Estimates, from a fitted model

For each compound: ML-estimated work function φ [electron volts]; ML-estimated room-temperature thermal conductivity [W/(m K)]; ML-estimated Youngs modulus [GPa]; ML-estimated melting point [K]
SnPbSe2 | 4.6 1.0 63 1174
La0.96Gd0.04B5.86 | 2.8 80 284 2974
Be5Pd | 4.8 52 263 1829
CaP6 | 4.4 4.5 64 1037
Cs2HgGe3S8 [P21/c] | 4.9 0.62 27.2 900
AgP2S6Sb | 5.3 1.0 36.6 801